Surrogate-model predictions

Formula	Functional	Separation work [J/m^2]
AgTcO4(101) (I41/a) with a KI(100) (Fm-3m) overlayer	ML-estimated r²SCAN+rVV10	0.48
CuInSe2(110) (I-42d) with a Cu2O(110) (Pn-3m) overlayer	ML-estimated r²SCAN+rVV10	1.28
Ag(110) (Fm-3m) with an YGa2(11-20) (P6/mmm) overlayer	ML-estimated r²SCAN+rVV10	1.99
Y3Ge5(001) (Fdd2) with a NiS(11-20) (R3m) overlayer	ML-estimated r²SCAN+rVV10	1.68